According to ML-r2SCAN+rVV10 and HSE06, tetragonal Fr4NpO5 [I4, #79] has a static permittivity of 11.6. According to ML-HSEsol, orthorhombic LaBSe3 [Pna21, #33] has a static permittivity of 14.3. According to ML-DFT (r2SCAN), rhombohedral Ag2ZrSO6 [R-3, #148] has a static permittivity of 30.9. At the ML-r2SCAN and HSE06 level, orthorhombic Ti2Nb2O9 [Pmmn, #59] shows a static permittivity of 30.8. According to ML-HSEsol, hexagonal B8SeS7Cl8 [P63/m, #176] has a static permittivity of 3.87. According to ML-PBE0, tetragonal Ca3Ti2S7 [I4/mmm, #139] has a static permittivity of 144. At the ML-DFT (r2SCAN) level, La2BrO2F7 [Pm] shows a static permittivity of 9.6. At the ML-r2SCAN+U and HSE06 level, AgCr2F9 [C2] shows a static permittivity of 6.6. At the ML-PBEsol+U level, monoclinic Lu2Ti2O7 [P21, #4] shows a static permittivity of 33.6. According to ML-r2SCAN+U and HSE06, cubic Ba2PbCl6 [Fm-3m, #225] has a static permittivity of 13.3. According to ML-r2SCAN and r2SCAN+rVV10, Pb3S2I2 [Ibam] has a static permittivity of 44.4. At the ML-DFT (r2SCAN) level, triclinic Cd2GeO4 [P-1, #2] shows a static permittivity of 10.9. At the ML-DFT (r2SCAN) level, cubic LuAlO3 [Pm-3m, #221] shows a static permittivity of 67. At the ML-r2SCAN+U and HSE06 level, MnSc2TeO8 [Cmmm] shows a static permittivity of 17.0. According to ML-r2SCAN+U and HSE06, CaZn(CO3)2 [R-3] has a static permittivity of 9.0. According to ML-r2SCAN and r2SCAN+rVV10, Ba8Li8La8Te7Se16S [P-1] has a static permittivity of 14.5. According to ML-DFT (r2SCAN), monoclinic Nd2PbGa2O7 [P21, #4] has a static permittivity of 20.5. According to ML-DFT (r2SCAN), tetragonal Ba3Yb2O5Cl2 [I4/mmm, #139] has a static permittivity of 21.3. According to ML-DFT (r2SCAN), monoclinic Sr2Gd2O5 [C2/m, #12] has a static permittivity of 16.4. At the ML-r2SCAN, with HSE06's ε∞ level, hexagonal ScTlO3 [P63cm, #185] shows a static permittivity of 23.0. According to ML-r2SCAN+U and HSE06, triclinic Ca16AlV15O48 [P-1, #2] has a static permittivity of 52.5. According to ML-r2SCAN+U and HSE06, triclinic Mg7FeSi4O16 [P-1, #2] has a static permittivity of 7.5. According to ML-r2SCAN and r2SCAN+rVV10, orthorhombic SiS [Cmc21, #36] has a static permittivity of 9.4. According to ML-r2SCANh, Hf7ZrO16 [P1] has a static permittivity of 19.5.